Machine-learning estimates, not calculations

| Formula | Method | Remark | Work of separation [J/m²] |
|---|---|---|---|
| Pm-3m LaZn(111) on R-3m NaRhO2(0001) | ML-predicted r2SCAN+rVV10 | this method failed a lab check: work of separation | 1.8 |
| MoSi2(001)/WSi2(110) interface | ML-predicted r2SCAN+rVV10 | - | 3.3 |
| Hf2S(0001)/RbLaS2(0001) interface | ML-predicted r2SCAN+rVV10 | this method failed a lab check: work of separation | 0.5 |
| Al(110)/Ca3WO6(010) interface | ML-predicted r2SCAN+rVV10 | this method failed a lab check: work of separation | 1.7 |
| P-6m2 WC(10-10) on P63/mmc Mg(10-10) | ML-predicted r2SCAN+rVV10 | - | 2.5 |
| R-3m As(0001) on I4/mmm Pa(110) | ML-predicted r2SCAN+rVV10 | - | 1.6 |
| Rh(110)/Hf5Al3N(10-10) interface | ML-predicted r2SCAN+rVV10 | - | 5.4 |
| Fm-3m YSe(100) on Pm-3m ScPt3(100) | ML-predicted r2SCAN+rVV10 | - | 3.3 |